Surrogate-model predictions for known or invented materials (not first-principles results).

| formula | method | remark | work of interfacial separation [J/m²] |
|---|---|---|---|
| film of cubic SnTe (110) on cubic CdSe (110) | ML-r2SCAN+rVV10 | this method failed a lab check | 0.55 |
| film of hexagonal NiSb (101̄0) on orthorhombic Ni₂Si (001) | ML-r2SCAN+rVV10 | this method failed a lab check | 2.32 |